Surrogate-model predictions

| Compound | Symmetry | System | Functional | Result |
|---|---|---|---|---|
| β-Ga2O3 | - | Se_O-O_i pair | estimated HSE06 | fixed-charge binding energy (q = 0) 0.38 eV |
| monoclinic HfO2 | P21/c | rhenium at a hafnium site paired with an extra, interstitial nitrogen atom | ML-HSE06 | charge-conserving binding energy for Re_Hf(+1) + N_i(-3) → Re_Hf–N_i(-2) 1.38 eV |
| 4H-SiC | P63mc | nearest-neighbor pair of Si replacing a C atom and a Mg_Si substitution | ML-estimated HSE06 | reaction energy gain for Mg_Si(-2) + Si_C(0) → Mg_Si–Si_C(-2) -0.3 eV |
| monoclinic ZrO2 | - | Fe on Zr's site next to S on O's site | ML-HSE06 | binding energy for Fe_Zr(-1) + S_O(+4) → Fe_Zr–S_O(+3) 2.04 eV |
| corundum (Al2O3) | - | Ga on Al's site next to Re on Al's site | ML-predicted HSE06 | binding energy (positive if they attract) (Ga_Al(0) + Re_Al(+4) → Ga_Al–Re_Al(+4)) -0.12 eV |
| wurtzite GaN | - | complex of one Cu atom in an interstitial position and substitutional Mg on the Ga site at nearest-neighbour separation | estimated HSE06 | binding energy of the neutral pair 3.95 eV |
| diamond cubic Si | Fd-3m | complex of Ge substituting for Si and a Mn interstitial | surrogate HSE06 | E_B (neutral) 0.02 eV |